ML-HSE gives O vacancy in Dy5Mo(BO3)6 (P-1) (remark: further charges may be stable; 4f levels left out) a transition level above valence band (+1/0) of 2.55 eV.
ML-r²SCAN gives CaRh4Si3 (P4/mmm) a predicted band gap of 0.00 eV.
ML-r²SCAN predicts that Ag3ScGeO5 (P-1) has a hole mass of 2.39 m_e.
ML-r2SCAN+rVV10 predicts that Sr3P2 (C2/m) has a hole mass of 1.42 m_e.
ML-r²SCAN predicts that Ga2Ni4Sn3Pt6Rh5 (P4/mmm) has a predicted band gap of 0.00 eV.
ML-r²SCAN gives crystalline Zr3TaCo4 on amorphous Al2O3 with 4.5 O/nm² between them (remark: a learned potential made the glass) a unrelaxed work of separation of 2.91 J/m².
ML-r²SCAN predicts that the (110) ThOsSc3 surface (I4mm) has a surface energy of 1.17 J/m2.
ML-r²SCAN predicts that BaSi2N2 (P4_2mc) has a shear modulus of 65 GPa.
ML-r2SCAN+rVV10 with HSE06 band edges predicts that the LaRh(001) (Cmcm)/Bi2Te3(0001) (R-3m) interface (remark: this method failed a lab check) has an electron barrier of -0.58 eV.
ML-r²SCAN predicts that the (100) surface of TiNb4C4 (C2/m) has a surface energy of 2.26 J/m2.
ML-r²SCAN gives LaZnIn5 (P4/mmm) a predicted band gap of 0.00 eV.
ML-r2SCAN+rVV10 gives Na(110) on BaWO4(101) (scheelite structure) (remark: this method failed a lab check) a work of separation of 0.39 J/m².
ML-RPBE gives the (105) scandium digermanide surface (I4_1/amd) an adsorption energy of H by RPBE of 0.08 eV.
ML-r²SCAN gives the (21-30) surface of Gd7Pd3 (P63mc) a work function of 3.05 eV.
ML-r2SCAN+rVV10 predicts that Te6O11Br2 (Cmcm) has a formation energy of -1.08 eV/atom.
ML-r²SCAN predicts that amorphous Ge43Sb16Se36S5 (remark: a learned potential made the glass) has a static dielectric constant of 23.4.
ML-r²SCAN predicts that melt-quenched amorphous Ge-Al-Mg-O-N (cation ratio Ge:Al:Mg = 83:11:6, N/(N+O) = 0.39) (remark: a learned potential made the glass) has a formation energy of -1.59 eV/atom.
ML-r²SCAN gives ZrNi3 (R-3m) a bulk modulus of 191 GPa.
ML-r²SCAN predicts that the (01-18) FeGa7O12 surface (R-3) has a surface energy of 1.40 J/m2.
ML-r²SCAN gives Ti23RuO48 (Cm) a static dielectric constant of 51.4.
ML-r2SCAN+rVV10 with HSE06 band edges predicts that the Al(100)–ML SnSe2 interface (remark: this method failed a lab check) has an electron barrier of 0.29 eV.
ML-r²SCAN gives the Pt3Cr/a-ZrO2 interface (remark: a learned potential made the glass) a unrelaxed work of separation of 2.10 J/m².
ML-r2SCAN+rVV10 predicts that lithium metasilicate-structured Li2SiO3(100) covered by Hf(0001) (remark: this method failed a lab check) has a work of separation of 0.91 J/m².
ML-r²SCAN gives the (116) LaCo2Al5 surface (I4/mmm) a work function of 3.84 eV.